Wherever a method is named below, the value is a machine-learned estimate of what it would give, not a calculation or measurement. Some random noise has been added.

Turning to a single Nb interstitial sitting between the YSe film and the Si(001) surface (remark: an idealized interface), the estimated r2SCAN bulk-to-interface segregation energy amounts to -0.5 eV.
Q: What is the estimated r2SCAN segregation energy (minimum dopant energy over interface sites minus its energy within the semiconductor) for Sn at a site normally held by Si at the interface of Si(111) with an overlayer of Au (fcc) (remark: an idealized interface)? A: about -1.0 eV.
Using estimated r2SCAN, we find that the best-site segregation energy for S on the Si sublattice at the boundary between Si(110) and a film of Cr3Si (A15) (remark: an idealized interface) is -2.10 eV.
The best-site segregation energy (interface minus semiconductor interior) obtained with estimated r2SCAN for the TiSi (FeB type)/SiGe(001) heterointerface hosting one Mo atom in an interstitial position (remark: an idealized interface) is -2.4 eV.
The estimated r2SCAN interface segregation energy (referenced to the dopant inside the semiconductor, negative if the best interface site attracts it) for the NbGe2/Ge(110) interface with the Ti_i defect (remark: an idealized interface) is -2.2 eV.
The short answer is that the estimated r2SCAN solute segregation energy (energy with the dopant at its preferred interface site less that with it in the semiconductor) for an extra C atom between lattice sites in the interfacial region of amorphous Al2O3/Si3Ge(001) (remark: an idealized interface; a learned potential made the glass) is -3.8 eV.
In this work, the segregation energy (negative when the best interface site is more stable than a site inside the semiconductor) for the Ta_i defect at the Si(001) face beneath a layer of NbNi3 (remark: an idealized interface) at the estimated r2SCAN level is -2.40 eV.
The predicted dopant segregation energy for the EuSi2/Ge(110) interface with substitutional Sn on the Ge site (remark: an idealized interface), using estimated r2SCAN, is about -0.49 eV.
In the estimated r2SCAN description of one Mo atom in an interstitial position at the interface of LaSi2 on SiGe(110) (remark: an idealized interface), the segregation energy (dopant energy at the best interface site minus that inside the semiconductor) is -0.9 eV.
The short answer is that the estimated r2SCAN segregation energy (dopant energy at the best interface site minus that inside the semiconductor) for Zn substituting for Si in the interfacial region of HfN/SiGe(110) (remark: an idealized interface) is about -0.4 eV.
Property: segregation energy; system: one Ru atom in an interstitial position at the Ge(110) face beneath a layer of VNi3 (remark: an idealized interface); estimated r2SCAN value: -2.5 eV.
With exchange and correlation described by estimated r2SCAN, the interfacial dopant segregation energy for P occupying one Si site at the interface between Cr3Ge and SiGe(001) (remark: an idealized interface) is about -1.42 eV.
Going by estimated r2SCAN, the solute segregation energy (energy with the dopant at its preferred interface site less that with it in the semiconductor) for the Cl_i defect at the buried interface of Ca (fcc)-covered Si(001) (remark: an idealized interface) should be -7.0 eV.
The entry for Zr2Si on Si(111) with one Sc atom in an interstitial position at the interface (remark: an idealized interface) records the estimated r2SCAN segregation energy (final minus initial energy as the dopant leaves the semiconductor interior for the best interface site) as -1.85 eV.
[estimated r2SCAN] The dopant segregation energy (positive if the dopant prefers the semiconductor interior to every interface site) for Zn occupying one Ge site at the interface of FeGe on Ge(001) (remark: an idealized interface) is -0.38 eV.
With the estimated r2SCAN functional, the segregation energy (minimum dopant energy over interface sites minus its energy within the semiconductor) for an interface between Ni3Ge and Si(001) containing a single Cl interstitial (remark: an idealized interface) works out to -3.1 eV.
The solute segregation energy (energy with the dopant at its preferred interface site less that with it in the semiconductor) that estimated r2SCAN assigns to an interface between Ni and Si(001) containing an interstitial Na atom (remark: an idealized interface) is -2.55 eV.
Result for the amorphous SiO2/SiGe3(001) interface with Sn substituting for Si (remark: an idealized interface; a learned potential made the glass), estimated r2SCAN level, bulk-to-interface transfer energy (dopant energy at the best interface site minus that in the semiconductor): -0.6 eV.
